Surrogate-model predictions

A-type La2O3, silicon in place of one oxygen atom next to a nitrogen interstitial
functional: estimated HSE06
binding energy (positive if they attract) (Si_O(-2) + N_i(-1) → Si_O–N_i(-3)): 0.26 eV

monoclinic HfO2 in P21/c, H interstitial paired with K at a site normally held by Hf at nearest-neighbour distance
functional: estimated HSE06
binding energy (positive if they attract) (K_Hf(0) + H_i(+1) → K_Hf–H_i(+1)): 0.5 eV

α-quartz GeO2 in P3121, complex of Hf substituting for Ge and S substituting for O
functional: ML-predicted HSE06
binding energy of the +4 complex: 1.46 eV

wurtzite GaN, Mo on Ga's site next to interstitial H
functional: ML-predicted HSE06
energy gain upon Mo_Ga(+1) + H_i(+1) → Mo_Ga–H_i(+2): -0.02 eV

cubic Y2O3 in Ia-3, complex of substitutional F on the O site and Be substituting for Y at nearest-neighbour separation
functional: ML-predicted HSE06
energy lowering upon pairing, Be_Y(-1) + F_O(0) → Be_Y–F_O(-1): 0.78 eV

sinoite (Si2N2O), extra, interstitial hydrogen atom beside a sulfur atom occupying a nitrogen site
functional: ML-HSE06
binding energy with the Fermi level at mid-gap: 0.72 eV

silicon, nearest-neighbor pair of an extra, interstitial Co atom and a C interstitial
functional: ML-HSE06
binding energy (attraction positive) for C_i(-1) + Co_i(0) → C_i–Co_i(-1): 1.7 eV

β-Si3N4, Ag_Si-Sn_Si pair
functional: ML-predicted HSE06
binding energy associated with Ag_Si(-3) + Sn_Si(0) → Ag_Si–Sn_Si(-3): 0.03 eV